# Approximate values from a learned model (not simulated directly)

cubic Zn3Nb2Re2O12 (zinc niobium rhenium oxide) (space group #224) by ML-HSE06 hybrid DFT → estimated Eg 1.51 eV
monoclinic C12H14AgCl3O3S (space group #7) by ML-HSE06 hybrid DFT → estimated Eg 4.52 eV
orthorhombic BaFeInO4 (barium iron indium oxide) (space group #63) by ML-HSE06 hybrid DFT → estimated Eg 3.22 eV
monoclinic Sr2GeSe3 (space group #8) by ML-HSE06 hybrid DFT → estimated Eg 2.00 eV
trigonal GaMgIrO6 (gallium magnesium iridium oxide) (space group #163) by ML-HSE06 hybrid DFT → estimated Eg 0.04 eV
orthorhombic Zr2N2S (space group #36) by ML-evGW0 → estimated Eg 2.44 eV
rhombohedral TlSnCo3 intermetallic (space group #148) by ML-HSE06 hybrid DFT → estimated Eg 0.00 eV
tetragonal Au2In3Mg3LiS6 (space group #123) by ML-HSE06 hybrid DFT → estimated Eg 0.00 eV